Crystal; Theory; Remark; Result
KI (100) [Fm-3m] on PbSe (110) [Fm-3m]; ML-r²SCAN+rVV10 with HSE06 band edges; -; valence-band offset (KI minus PbSe) -1.8 eV
CdSe (110) [F-43m] on BaTiO3 (010) [Amm2]; ML-r²SCAN+rVV10 with HSE06 band edges; -; valence-band offset (CdSe minus BaTiO3) 1.8 eV
AuBr (001) [P4_2/ncm] on Si (100) [Fd-3m], lattice match 2; ML-r²SCAN+rVV10 with HSE06 band edges; -; valence-band offset (AuBr minus Si) -0.3 eV
Sr2NBr (10-14) [R-3m] on GeS (001) [Pnma]; ML-r²SCAN+rVV10 with HSE06 band edges; -; valence-band offset (Sr2NBr minus GeS) -0.4 eV
CaF2 (110) [Fm-3m] on Ag2BaSnS4 (001) [I222]; ML-r²SCAN+rVV10 with HSE06 band edges; -; valence-band offset (CaF2 minus Ag2BaSnS4) -4.7 eV
ZrS2 (0001) [P-3m1] on FeP2 (001) [Pnnm], lattice match 2; ML-r²SCAN+rVV10 with HSE06 band edges; -; valence-band offset (ZrS2 minus FeP2) -0.3 eV
P-1 Ca2V2O7(001) on P-3m1 La2O2S(0001); ML-r²SCAN+rVV10 with HSE06 band edges; -; valence-band offset (Ca2V2O7 minus La2O2S) -1.8 eV
Fm-3m GeTe(110) on R-3 In6WO12(11-20); ML-r²SCAN+rVV10 with HSE06 band edges; -; valence-band offset (GeTe minus In6WO12) 3.5 eV
CdTe (110) [F-43m] on AuI (001) [P4_2/ncm]; ML-r²SCAN+rVV10 with HSE06 band edges; -; valence-band offset (CdTe minus AuI) -0.2 eV
Sb2Te3 (0001) [R-3m] on LiO (10-10) [P6_3/mmc]; ML-r²SCAN+rVV10 with HSE06 band edges; -; valence-band offset (Sb2Te3 minus LiO) 0.6 eV
TiO2 (101) [I4_1/amd] on RbErO2 (10-14) [R-3m]; ML-r²SCAN+rVV10 with HSE06 band edges; 4f levels left out; valence-band offset (TiO2 minus RbErO2) -1.1 eV
BaZrO3 (100) [Pm-3m] on ZrMo2O8 (001) [C2/c]; ML-r²SCAN+rVV10 with HSE06 band edges; -; valence-band offset (BaZrO3 minus ZrMo2O8) 1.6 eV
BN (110) [F-43m] on Zn2SnO4 (101) [Imma] [spinel (111)]; ML-r²SCAN+rVV10 with HSE06 band edges; -; valence-band offset (BN minus Zn2SnO4) -0.3 eV
KF (100) [Fm-3m] on LaFeO3 (110) [Pnma]; ML-r²SCAN+rVV10 with HSE06 band edges; -; valence-band offset (KF minus LaFeO3) -3.1 eV
Fm-3m Rb2O(111) on R-3m Bi2Te3(0001); ML-r²SCAN+rVV10 with HSE06 band edges; -; valence-band offset (Rb2O minus Bi2Te3) 0.5 eV
SnF4 (001) [I4/mmm] on AgLaOSe (001) [P4/nmm]; ML-r²SCAN+rVV10 with HSE06 band edges; -; valence-band offset (SnF4 minus AgLaOSe) -5.2 eV
SrMoO4 (101) [I4_1/a] on InSe (0001) [R3m]; ML-r²SCAN+rVV10 with HSE06 band edges; -; valence-band offset (SrMoO4 minus InSe) -1.3 eV
NdOCl (001) [P4/nmm] on BiFeO3 (11-20) [R3c]; ML-r²SCAN+rVV10 with HSE06 band edges; 4f levels left out; valence-band offset (NdOCl minus BiFeO3) -0.5 eV
ZrSe3 (001) [P2_1/m] on Bi2Te2S (0001) [R-3m]; ML-r²SCAN+rVV10 with HSE06 band edges; -; valence-band offset (ZrSe3 minus Bi2Te2S) -0.4 eV
RuIn3 (101) [P4_2/mnm] on CaMg2N2 (0001) [P-3m1]; ML-r²SCAN+rVV10 with HSE06 band edges; -; valence-band offset (RuIn3 minus CaMg2N2) 1.0 eV
NaBr (100) [Fm-3m] on LuN (100) [Fm-3m]; ML-r²SCAN+rVV10 with HSE06 band edges; -; valence-band offset (NaBr minus LuN) -3.3 eV
PbS (111) [Fm-3m] on Ge2As2Te5 (0001) [P-3m1]; ML-r²SCAN+rVV10 with HSE06 band edges; -; valence-band offset (PbS minus Ge2As2Te5) 0.5 eV
LuNiSb (100) [F-43m] on AgAlO2 (10-10) [P6_3/mmc]; ML-r²SCAN+rVV10 with HSE06 band edges; -; valence-band offset (LuNiSb minus AgAlO2) 2.5 eV
HfO2 (110) [Fm-3m] on CaMg2As2 (0001) [P-3m1]; ML-r²SCAN+rVV10 with HSE06 band edges; -; valence-band offset (HfO2 minus CaMg2As2) -3.5 eV
CdS (0001)A [P6_3mc] on CuInSe2 (110) [I-42d]; ML-r²SCAN+rVV10 with HSE06 band edges; -; valence-band offset (CdS minus CuInSe2) -1.0 eV
AlGaAs2 (001) [P-4m2] [zincblende (100)] on CdTe (110) [F-43m]; ML-r²SCAN+rVV10 with HSE06 band edges; -; valence-band offset (AlGaAs2 minus CdTe) 0.3 eV
Fm-3m K2Se(111) on Fm-3m K2SnI6(100); ML-r²SCAN+rVV10 with HSE06 band edges; -; valence-band offset (K2Se minus K2SnI6) 0.5 eV
P3221 SiO2(10-10) on P42/mnm MgF2(110); ML-r²SCAN+rVV10 with HSE06 band edges; -; valence-band offset (SiO2 minus MgF2) 1.6 eV
Zr3GeO8 (001) [I-42m] on GaSe (0001) [P6_3/mmc]; ML-r²SCAN+rVV10 with HSE06 band edges; -; valence-band offset (Zr3GeO8 minus GaSe) -3.2 eV
CeO2 (110) [Fm-3m] on ZrS3 (001) [P2_1/m]; ML-r²SCAN+rVV10 with HSE06 band edges; -; valence-band offset (CeO2 minus ZrS3) 0.6 eV
CuI (10-10) [P6_3mc] on CuInS2 (101) [I-42d]; ML-r²SCAN+rVV10 with HSE06 band edges; -; valence-band offset (CuI minus CuInS2) 0.3 eV
CrBr3 (0001) [R-3] on RbAlF4 (001) [P4/mbm]; ML-r²SCAN+rVV10 with HSE06 band edges; -; valence-band offset (CrBr3 minus RbAlF4) 0.5 eV